Surrogate-model predictions

| crystal | space group | system | method | remark | result |
|---|---|---|---|---|---|
| rhombohedral lanthanum aluminate | R$\bar{3}$c | Ga-on-La substitution complexed with a Li-on-Al substitution | ML-hybrid DFT (HSE06) | shallow levels aren't counted | transition level ε(4-/2-) measured down from the CBM 0.38 eV |
| anatase TiO2 | I41/amd | Nb on Ti's site next to Re on Ti's site | estimated hybrid DFT (HSE06) | shallow levels aren't counted | transition level ε(3+/4+) measured down from the CBM 1.07 eV |
| molybdenite (molybdenum disulfide) | P6$_3$/mmc | Na-on-Mo substitution complexed with a Re-on-Mo substitution | surrogate hybrid DFT (HSE06) | shallow levels aren't counted | transition level ε(2-/1-) measured down from the CBM 0.78 eV |
| wurtzite beryllium oxide | P6$_3$mc | F-on-O substitution complexed with a La-on-Be substitution | ML-estimated hybrid DFT (HSE06) | shallow levels aren't counted | transition level ε(2-/0) measured down from the CBM 1.78 eV |
| beta-Ga2O3 | C2/m | Li on Ga's site next to Sb on Ga's site | ML-predicted hybrid DFT (HSE06) | shallow levels aren't counted | transition level ε(0/1+) measured down from the CBM 3.24 eV |
| rocksalt magnesium oxide | - | Co interstitial defect complexed with a vanadium interstitial defect | surrogate hybrid DFT (HSE06) | shallow levels aren't counted | transition level ε(1+/2+) measured down from the CBM 1.74 eV |
| InGaZnO4 | P2/m | Ga on Zn's site next to Mg on Ga's site, an ordered alloy | ML-predicted hybrid DFT (HSE06) | shallow levels aren't counted | transition level ε(0/1+) measured down from the CBM 2.93 eV |
| diamond cubic Si | Fd-3m | Al on Si's site next to interstitial vanadium (V, which isn't a vacancy) | surrogate hybrid DFT (HSE06) | shallow levels aren't counted | transition level ε(0/1+) measured down from the CBM 0.26 eV |
| 4H-silicon carbide | P6$_3$mc | Ti-on-Si substitution complexed with a vanadium-on-Si substitution | ML-hybrid DFT (HSE06) | shallow levels aren't counted | transition level ε(0/1+) measured down from the CBM 2.08 eV |
| baddeleyite (zirconia) | - | Na-on-Zr substitution complexed with an O interstitial | estimated hybrid DFT (HSE06) | shallow levels aren't counted | transition level ε(5-/3-) measured down from the CBM 2.11 eV |
| wurtzite gallium nitride | - | H interstitial defect complexed with a K interstitial defect | estimated hybrid DFT (HSE06) | shallow levels aren't counted | transition level ε(0/2+) measured down from the CBM 0.9 eV |
| α-quartz silica | P3$_2$21 | Y-on-Si substitution complexed with a Cu interstitial defect | ML-estimated hybrid DFT (HSE06) | shallow levels aren't counted | transition level ε(1+/2+) measured down from the CBM 7.42 eV |
| h-boron nitride | - | In-on-B substitution complexed with a F interstitial defect | ML-estimated hybrid DFT (HSE06) | shallow levels aren't counted | transition level ε(0/1+) measured down from the CBM 4.59 eV |
| zincblende zinc sulfide | - | As-on-Zn substitution complexed with a Se-on-S substitution | ML-hybrid DFT (HSE06) | shallow levels aren't counted | transition level ε(1-/1+) measured down from the CBM 1.2 eV |
| CuAu-I ordered InGaAs2 | P-4m2 | Ca on In's site next to Zn on In's site, an ordered alloy | ML-predicted hybrid DFT (HSE06) | shallow levels aren't counted | transition level ε(1-/0) measured down from the CBM 0.58 eV |
| β-silicon nitride | - | Ag-on-Si substitution complexed with Si on the N site | surrogate hybrid DFT (HSE06) | shallow levels aren't counted | transition level ε(4-/2-) measured down from the CBM 0.73 eV |